# Predictions of a model fitted to DFT for known or invented materials

Calculations on In0.3125Al0.6875N/Al0.25Ga0.75N on AlN(0001) with ML-HSE06 + spin-orbit coupling (remark: this method failed a lab check) yield a band offset CBM(Al0.25Ga0.75N) − CBM(In0.3125Al0.6875N) of 0.63 eV.

Calculations on La2Mg3Zn2 (space group R-3) with ML-r2SCAN yield a plasma energy of 2.50 eV.

Calculations on tetragonal Mg4Cu3OF12 (space group P4_2/mnm) with ML-HSE06 yield an estimated bandgap of 4.06 eV.

Calculations on tetragonal Bi2Se (space group I4_1/amd) with ML-r²SCAN+rVV10 yield a formation energy of -0.16 eV per atom.

Calculations on a-Ge58Se25As17 with ML-r²SCAN+rVV10 (remark: a learned potential made the glass) yield a formation energy per atom of 0.02 eV per atom.

Calculations on the AlAs0.5625Sb0.4375/In0.125Al0.875Sb heterojunction (substrate: In0.25Al0.75Sb(001)) with ML-HSE06 + spin-orbit coupling (remark: this method failed a lab check) yield a band offset CBM(In0.125Al0.875Sb) − CBM(AlAs0.5625Sb0.4375) of 0.57 eV.

Calculations on orthorhombic MgMn2Pd3 (space group Cmme) with ML-r2SCAN yield an estimated bandgap of 0.00 eV.

With ML-r²SCAN+rVV10, we obtain for GaSb in bilayer form (remark: this method failed a lab check) a W_sep of 0.307 J m⁻².